Estimated by a model fitted to DFT

| Crystal | Method | Remark | Work of separation W_sep [J/m^2] |
|---|---|---|---|
| Pm-3m ErMg(100) on Fm-3m ScS(100) | ML-predicted r²SCAN+rVV10 | - | 1.95 |
| tetragonal Cu2CdSiTe4 (001) on top of cubic ZnS (100) | ML-predicted r²SCAN+rVV10 | - | 0.69 |
| Pnma PtSi(100) on Pnma Sb2S3(100) | ML-predicted r²SCAN+rVV10 | this method failed a lab check: work of separation | 1 |
| hexagonal MoP (10-11) on top of cubic Ni3Si (111) | ML-predicted r²SCAN+rVV10 | - | 4.08 |
| tetragonal Ta5Si3 (110) on top of cubic LaH2 (111) | ML-predicted r²SCAN+rVV10 | - | 2.36 |
| trigonal Ta2N (0001) on top of orthorhombic InS (010) | ML-predicted r²SCAN+rVV10 | this method failed a lab check: work of separation | 3.74 |
| cubic RuAl (100) on top of monoclinic TiO (201) | ML-predicted r²SCAN+rVV10 | - | 4.86 |
| cubic MgAu (100) on top of orthorhombic RuB2 (001) | ML-predicted r²SCAN+rVV10 | - | 2.74 |